At the ML-r²SCAN level, ZrScNi8Mo2P5 in P4/mmm shows a 13 component of the elastic stiffness tensor in Voigt notation of 153 GPa.
At the ML-r²SCAN level, YbV2In20 in Fd-3m shows a volume-normalised absorption cross-section of a small spherical particle in water over 400–700 nm of 8.31 μm²/μm³.
According to ML-r²SCAN, Zr5P in C2/m has a width of the photon-energy range with hyperbolic dispersion of 0.000 eV.
According to ML-r²SCAN+rVV10 shifted to the HSE06 gap, C11H11ClN5O7Re in P-1 has a V-number of 19.1.
At the ML-r²SCAN level, Ir2K3Se9 in R-3 shows a FM stabilisation energy against the most favourable competing order of -1 meV per magnetic atom.
According to ML-r²SCAN, Nb2NP in P63/mmc has a ħω of the lowest plasmon of 20.9 eV.
According to ML-r²SCAN+rVV10, Cu2Ni6ON in P21/c has a ΔE_f with SOC of -0.15 eV/atom.
At the ML-r²SCAN level, AlNi6Y2 in P-3m1 shows a 12 component of the elastic stiffness tensor in Voigt notation of 98 GPa.
At the ML-r²SCAN+rVV10 level, Sn3Y8SbTe4 in R-3m shows a transverse acoustic velocity of 2.53 km s⁻¹.
At the ML-r²SCAN+rVV10 shifted to the HSE06 gap level, CH2HgAs5 in P21/c shows a Δn at 589 nm of 0.61.
At the ML-r²SCAN+rVV10 level, β-zirconium chloronitride shows an electron effective mass along [001] of 4.6 m₀.
At the ML-r²SCAN level, TaTi3B4 in Pm shows a 12 component of the elastic stiffness tensor in Voigt notation of 111 GPa.
According to ML-r²SCAN, CaMoO4 in F-43m has a crystal density of 2.25 g/cm³.
According to ML-r²SCAN, SnIrLa3 in P63/mmc has an optical dielectric constant (imaginary part, 633 nm) of 19.5.
According to ML-r²SCAN, CuRuMn in P-6m2 has a maximum Drude plasma frequency of 4.53 eV.
At the ML-r²SCAN level, Ru2Ni4Ta3Zr3Y2Ca in I-4m2 shows a reflectivity for light of wavelength 450 nm of 49.7 %.